Surrogate-model predictions

{"formula": "4H-SiC", "case": "interstitial Li next to interstitial O", "xc": "ML-HSE06", "remark": "shallow levels aren't counted", "E(+1/-1) − E_VBM [eV]": 2.14}
{"formula": "ferroelectric orthorhombic HfO2", "case": "single N atom replacing O immediately neighbouring a vacant Hf site", "xc": "estimated HSE06", "remark": "shallow levels aren't counted", "-3/-5 thermodynamic level (from VBM) [eV]": 3.08}
{"formula": "wurtzite BeO", "sg": "P63mc", "case": "1NN complex of a vacant O site with the Ga_Be substitutional defect", "xc": "ML-predicted HSE06", "remark": "shallow levels aren't counted", "transition level for +1/0 relative to the VBM [eV]": 6.66}
{"formula": "α-quartz SiO2", "case": "first-neighbour pair formed by Te substituting for O and interstitial F", "xc": "ML-estimated HSE06", "remark": "shallow levels aren't counted", "ε(+2/+1) referenced to the valence band edge [eV]": 0.52}
{"formula": "hafnon (HfSiO4)", "case": "Be interstitial paired with interstitial H", "xc": "surrogate HSE06", "remark": "shallow levels aren't counted", "+1/-1 thermodynamic level (from VBM) [eV]": 5.73}
{"formula": "β-Ga2O3", "case": "carbon replacing an oxygen atom paired with an extra, interstitial oxygen atom", "xc": "ML-HSE06", "remark": "shallow levels aren't counted", "thermodynamic charge transition level (+4/+2) from the valence band [eV]": 1.8}
{"formula": "C", "sg": "Fd-3m", "case": "1NN complex of the Te_C substitutional defect with a single Sn atom replacing C", "xc": "ML-predicted HSE06", "remark": "shallow levels aren't counted", "+1/0 level relative to the VBM [eV]": 2.98}
{"formula": "hexagonal GaN", "case": "N vacancy beside In in place of one Ga atom", "xc": "ML-predicted HSE06", "remark": "shallow levels aren't counted", "+2/+1 charge-state transition energy above the VBM [eV]": 0.21}
{"formula": "baddeleyite (ZrO2)", "case": "niobium on the zirconium site next to substitutional niobium on the zirconium sublattice", "xc": "ML-HSE06", "remark": "shallow levels aren't counted", "location of ε(+1/0) above the valence band edge [eV]": 3.78}
{"formula": "sinoite (Si2N2O)", "case": "Re_Si substitution next to a Cu interstitial", "xc": "estimated HSE06", "remark": "shallow levels aren't counted", "+2/+1 thermodynamic level (from VBM) [eV]": 2.02}
{"formula": "rutile SnO2", "case": "Ca substituting for Sn paired with N at an O site", "xc": "surrogate HSE06", "remark": "shallow levels aren't counted", "transition level above valence band (+4/+3) [eV]": 0.6}
{"formula": "bixbyite In2O3", "case": "nearest-neighbour configuration of the In vacancy and a single Be atom replacing In", "xc": "ML-HSE06", "remark": "shallow levels aren't counted", "location of ε(+1/0) above the valence band edge [eV]": 1.1}
{"formula": "InGaZnO4", "sg": "P2/m", "case": "W on the Zn sublattice with F substituting for O as its nearest neighbour, an ordered alloy", "xc": "ML-HSE06", "remark": "shallow levels aren't counted", "location of ε(+2/+1) above the valence band edge [eV]": 2.8}
{"formula": "tungstenite (S2W)", "sg": "P6_3/mmc, hexagonal", "case": "defect pair of Cu incorporated on the W sublattice and the vanadium interstitial", "xc": "surrogate DFT-HSE06", "remark": "shallow levels aren't counted", "acceptor ionization energy (0/1-) [eV]": 0.54}
{"formula": "2H-AlN", "case": "Be_Al substitution paired with Si at a N site", "xc": "ML-HSE06", "remark": "shallow levels aren't counted", "+4/+2 level relative to the VBM [eV]": 0.95}
{"formula": "cuprite Cu2O", "case": "Ge_Cu substitutional defect as a nearest neighbour of a single P atom replacing Cu", "xc": "estimated HSE06", "remark": "shallow levels aren't counted", "ε(+1/0) above the valence band maximum [eV]": 1.55}